ML-r²SCAN shifted to the HSE06 gap gives FrLiSeO4 in I-4, #82 a photon energy hν at the 1 per micron onset of direct absorption of 6.70 eV.
ML-DFT (r2SCAN) predicts that Ba2TaZn7SnMo6 in Cc has an absorptive part of the interband relative permittivity at 1 eV of 30.7.
ML-DFT (r2SCAN) gives SrMn2AsN2 in P21, #4 a Fermi velocity vF (rms) of 1.94 ×10⁵ m/s.
ML-r²SCAN+rVV10 predicts that Fr2PdH4 in P42/mnm, #136 has a predicted band gap with SOC of 2.99 eV.
ML-DFT (r2SCAN) gives Ca2CuAu3In4 in P-4m2 a ΘD of 149 K.
ML-r²SCANh gives Cs2TlCrF6 in Fm-3m, #225 a spontaneous magnetization of 0.081 T.
ML-DFT (r2SCAN) gives CaLaGa4Cu16Ge4 in I4/mmm an absorption cross section per particle volume (C_abs/V) for a small sphere immersed in water, 700 to 1350 nm of 4.11 μm²/μm³.
ML-r²SCAN+rVV10 gives CoSr2Mo2Te5 in R-3m, #166 a spontaneous magnetization of 0.001 T.